Formula & Space group & Case & Functional & E_f [eV] \\
\hline
Au3P11 & Cm & neutral P vacancy, P-rich & ML-DFT (r2SCAN) & 1.29 \\